Estimates from a network trained on simulations (not calculations)

ML-r²SCAN run on tetragonal ZnBe2Se3(110) surface (I-4m2, tetragonal) finished: ionization potential = 6.2 eV
ML-r²SCAN run on orthorhombic RbCsAuAlTiS5(110) surface (P2221, orthorhombic) finished: ionization potential = 4.5 eV
ML-r2SCAN+rVV10 run on tetragonal Sr2HfO4(103) surface (I4/mmm, tetragonal) finished: ionization potential = 5.2 eV
ML-r²SCAN run on monoclinic LaY2W2N7(010) surface (Cc, monoclinic) finished: ionization potential = 4.7 eV
ML-r²SCAN run on trigonal KYTe2(0001) surface (P-3m1, trigonal) finished: ionization potential = 1.8 eV
ML-r²SCAN run on monoclinic LiNi3AlO5(010) surface (Cm, monoclinic) finished: ionization potential = 4.8 eV
ML-r2SCAN+rVV10 run on rhombohedral BaSnTe2(0001) surface (R-3m, rhombohedral) finished: ionization potential = 4.7 eV
ML-r2SCAN+rVV10 run on Ba4Cd2Sb2O11 (P-1), (001) surface finished: ionization potential = 4.4 eV